Estimated by a model fitted to DFT

| Crystal | Theory | Remark | Work of separation W$_{sep}$ [J m⁻²] |
|---|---|---|---|
| cubic SrS (100) with a tetragonal Nb$_4$N$_5$ (100) overlayer | ML-predicted r2SCAN+rVV10 | this method failed a lab check: work of separation | 1.02 |
| rock-salt LuN (100) with a trigonal GeO$_2$ (10$\bar{1}$1) overlayer | ML-predicted r2SCAN+rVV10 | - | 1.88 |
| trigonal La$_2$O$_2$S (01$\bar{1}$1) with a rhombohedral Y$_2$C (0001) overlayer | ML-predicted r2SCAN+rVV10 | this method failed a lab check: work of separation | 1.22 |
| Cmcm NbB(010) on Fm-3m HoTe(100) | ML-predicted r2SCAN+rVV10 | - | 2.25 |